At the ML-r2SCAN+U and HSE06 level, monoclinic NiSn(PO4)2 (P21/m, monoclinic) shows a total (electronic + ionic) dielectric constant of 6.7.
According to ML-r2SCAN, orthorhombic ZnYInS4 (Imma, orthorhombic) has a total (electronic + ionic) dielectric constant of 14.4.
At the ML-r2SCAN level, cubic terbium vanadate (Pa-3, cubic) shows a total (electronic + ionic) dielectric constant of 12.0.
At the ML-r2SCAN+U and HSE06 level, orthorhombic CaNiPtO4 (Imma, orthorhombic) shows a total (electronic + ionic) dielectric constant of 9.0.
At the ML-r2SCAN level, orthorhombic TiP2S6 (Fdd2, orthorhombic) shows a total (electronic + ionic) dielectric constant of 8.9.
At the ML-r2SCAN and r2SCAN+rVV10 level, K6Zr3Ti2S13 (P21/m) shows a total (electronic + ionic) dielectric constant of 21.8.
According to ML-r2SCAN, orthorhombic Cu2MgSiS2Se2 (Fmm2, orthorhombic) has a total (electronic + ionic) dielectric constant of 8.8.
According to ML-r2SCAN, monoclinic Sc2GeO5 (C2/c, monoclinic) has a total (electronic + ionic) dielectric constant of 12.1.
At the ML-r2SCAN level, triclinic MnGa2Se3S (P1, triclinic) shows a total (electronic + ionic) dielectric constant of 9.1.
According to ML-HSEsol, tetragonal BeSnAs2 (I-42d, tetragonal) has a total (electronic + ionic) dielectric constant of 12.4.
According to ML-r2SCAN, Ca2GeO4 (Cmc21) has a total (electronic + ionic) dielectric constant of 15.2.
At the ML-r2SCAN+rVV10 and HSE06 level, triclinic TcH3C2O2Cl2 (P-1, triclinic) shows a total (electronic + ionic) dielectric constant of 4.65.
At the ML-HSEsol level, rhombohedral Cd2SbCl (R-3m, rhombohedral) shows a total (electronic + ionic) dielectric constant of 18.2.
According to ML-r2SCAN, orthorhombic beryllium aluminum oxide (Imma, orthorhombic) has a total (electronic + ionic) dielectric constant of 8.7.
According to ML-r2SCAN, tetragonal SrPdF4 (I4/mcm, tetragonal) has a total (electronic + ionic) dielectric constant of 5.69.
At the ML-r2SCAN level, monoclinic Zn3ZrO5 (Pc, monoclinic) shows a total (electronic + ionic) dielectric constant of 18.4.
According to ML-r2SCAN, monoclinic CeZr7O16 (Cm, monoclinic) has a total (electronic + ionic) dielectric constant of 26.0.
According to ML-r2SCAN, Rb3Sc(PO4)2 (P-3m1) has a total (electronic + ionic) dielectric constant of 10.5.
According to ML-r2SCAN and HSE06, Sr2GaNbO6 (Fm-3m) has a total (electronic + ionic) dielectric constant of 33.2.
According to ML-r2SCAN+U and HSE06, monoclinic RaCoTeO6 (C2, monoclinic) has a total (electronic + ionic) dielectric constant of 11.1.
According to ML-r2SCAN and HSE06, SrLa2Cu2O6 (I4/mmm) has a total (electronic + ionic) dielectric constant of 27.4.
According to ML-r2SCAN, with HSE06's ε∞, orthorhombic Lu2ZrO5 (Cmcm, orthorhombic) has a total (electronic + ionic) dielectric constant of 11.7.
According to ML-r2SCAN, Sr3ZrTi2O9 (P-3m1) has a total (electronic + ionic) dielectric constant of 143.
According to ML-PBEsol+U, rhombohedral Sr3CaFeO6 (R-3c, rhombohedral) has a total (electronic + ionic) dielectric constant of 17.4.